CoSe<sub>2</sub> (111) surface (space group Pa-3, #205) / ML-r2SCAN / estimated surface band gap 0.2 eV
Ba<sub>2</sub>Nb<sub>7</sub>Ag<sub>4</sub>Ge<sub>3</sub>B<sub>2</sub>Pd (space group P-4m2, #115) / ML-r2SCAN / R at λ = 550 nm 50 %
ordered Pd<sub>3</sub>Ge<sub>0.75</sub>Sn<sub>0.25</sub> (space group P4/mmm, #123) / ML-r2SCAN / VLT (10 nm film) 13 %
TaVMn (space group Imma, #74) / ML-r2SCAN / ε<sub>2</sub> at 2 eV excluding the intraband (Drude) term 35
PtIr3Se8 (space group C2/m) / ML-r2SCAN+rVV10 / ε<sub>2</sub> at 0.5 eV excluding the intraband (Drude) term 40
Nb<sub>5</sub>O<sub>4</sub>(PO<sub>3</sub>)<sub>2</sub> (space group P2<sub>1</sub>2<sub>1</sub>2, #18) / ML-r2SCAN+U / Debye temperature (Θ<sub>D</sub>) 510 K
CaSrSi (space group C2, #5) / ML-r2SCAN / r2SCAN band gap without spin-orbit coupling 0.6 eV
amorphous SiC:H (27 at.% Si, 54 at.% C and 19 at.% H, density 2.175 g/cm³) / ML-r2SCAN+rVV10 (remark: a learned potential made the glass) / avg. bond length 1.79 Å
Ba<sub>5</sub>Al<sub>2</sub>Cu<sub>3</sub>Ge<sub>6</sub> (space group P-6m2, #187) / ML-r2SCAN / interconnect figure of merit ρλ 31 ×10⁻¹⁶ Ω m²
CoSF<sub>4</sub> (space group Pnma, #62), at 300 K / ML-r2SCAN+U / phononic thermal diffusivity 0.8 mm²/s
Hf<sub>2</sub>Sc<sub>2</sub>As<sub>3</sub> (space group P4<sub>2</sub>/mnm, #136) / ML-r2SCAN / E 154 GPa
SbNb<sub>11</sub> (space group Cmmm, #65) / ML-r2SCAN / Debye temperature (Θ<sub>D</sub>) 265 K